These calculated values have been blurred a little, so none is exact

Formula  Space group  System  Method  Remark  Result
3C-SiC  -  C vacancy as a nearest neighbour of the B-on-Si substitution  approximate HSE06  -  binding energy (positive if they attract) (B_Si(-1) + v_C(+2) → B_Si–v_C(+1)) 2.1 eV
wurtzite BeO  -  F on O's site next to F on O's site  approximate HSE06  -  binding energy (positive if they attract) (F_O(-1) + F_O(+1) → F_O–F_O(0)) 1.44 eV
wurtzite ZnO  P63mc  N on O's site next to Si on Zn's site  approximate HSE06  -  defect-pair binding energy for N_O(-1) + Si_Zn(+2) → N_O–Si_Zn(+1) 1.72 eV
InGaZnO4  P2/m  Sn on Ga's site next to Zn on Ga's site, an ordered alloy  approximate HSE06  -  Fermi-level-dependent binding energy at the valence band's top 0.2 eV
hafnon, HfSiO4  -  vacancy of Hf next to a vacancy of O  approximate HSE06  v_Hf(-4) may not be converged  binding energy (positive if they attract) (v_Hf(-4) + v_O(+2) → v_Hf–v_O(-2)) 3.62 eV
bixbyite In2O3  -  complex of the O monovacancy and a vacancy left by a missing O atom at nearest-neighbour separation  approximate HSE06  -  pair binding energy (v_O(+2) + v_O(+2) → v_O–v_O(+4)) -1.54 eV
2H-WSe2  P63/mmc  interstitial H and the Ta-on-W substitution on neighbouring sites  approximate HSE06  -  binding energy evaluated at the valence band's top 0.54 eV
monoclinic HfO2  P21/c  tantalum substituting for hafnium paired with a hydrogen atom at an interstitial site  approximate HSE06  -  binding energy for all-neutral constituents 2.89 eV
α-Al2O3  -  C in place of one Al atom next to a C_Al substitution  approximate HSE06  -  defect-pair binding energy for C_Al(-1) + C_Al(-1) → C_Al–C_Al(-2) 4.85 eV
low quartz (SiO2)  -  P_Si substitutional defect adjacent to the O monovacancy  approximate HSE06  -  neutral complex dissociation energy 1.02 eV
rock-salt MgO  -  complex of a Li_Mg substitution and Li at a Mg site  approximate HSE06  -  binding energy with pair and constituents neutral 0.13 eV
wurtzite GaN  -  lithium replacing a gallium atom paired with silicon in place of one gallium atom  approximate HSE06  -  fixed-charge binding energy for Li_Ga(0) + Si_Ga(+1) → Li_Ga–Si_Ga(+1) 0.46 eV
cubic Y2O3  Ia-3  complex of Ge substituting for Y and Ge on the Y sublattice at nearest-neighbour separation  approximate HSE06  -  binding energy in the neutral charge state 2.08 eV
cubic GaAs  -  Se_As-V_Ga complex  approximate HSE06  v_Ga can rearrange into a lower defect  binding energy (positive if they attract) (Se_As(+1) + v_Ga(-1) → Se_As–v_Ga(0)) 0.66 eV
anatase TiO2  -  H_i interstitial beside Y in place of one Ti atom  approximate HSE06  -  binding energy associated with Y_Ti(-1) + H_i(+1) → Y_Ti–H_i(0) 0.53 eV
zinc-blende InP  -  nearest-neighbour configuration of Se at a site normally held by P and the P monovacancy  approximate HSE06  the host may rearrange around Se_P–v_P(0)  binding energy, neutral complex from neutral partners 1.43 eV
bulk 2H-MoS2  -  substitutional N on the S site with substitutional Re on the Mo site as its nearest neighbour  approximate HSE06  the donor level of Re_Mo is probably too deep  association energy for N_S(-1) + Re_Mo(+1) → N_S–Re_Mo(0) 0.43 eV
α-SnO  P4/nmm  V_O vacancy beside a F atom occupying an O site  approximate HSE06  -  complex binding energy for total charge +3 0.2 eV
monoclinic ZrO2  P21/c  Mg replacing a Zr atom paired with substitutional Sr on the Zr sublattice  approximate HSE06  -  binding energy (positive if they attract) (Fermi level at the conduction band's bottom) -0.65 eV
wurtzite AlN  P63mc  vacant Al site adjacent to the Mg_Al substitutional defect  approximate HSE06  Mg_Al–v_Al can rearrange into a lower defect; v_Al can rearrange into a lower defect  pair binding energy (Mg_Al(-1) + v_Al(0) → Mg_Al–v_Al(-1)) -0.16 eV
zinc-blende BAs  -  B vacancy beside As on the B site  approximate HSE06  -  binding energy for all-neutral constituents 2.94 eV
tungstenite (WS2)  P63/mmc  N on S's site next to N on S's site  approximate HSE06  N_S–N_S(-2) has its parts in two layers  binding energy with the Fermi level at the conduction band's bottom -0.06 eV
diamond  -  complex of the V_C defect and N substituting for C at nearest-neighbour separation  approximate HSE06  -  stabilization energy of the pair in N_C(0) + v_C(-1) → N_C–v_C(-1) 4.17 eV
β-Ga2O3  -  nearest-neighbor pair of N replacing an O atom and Be replacing a Ga atom  approximate HSE06  -  E_B (neutral) 1.61 eV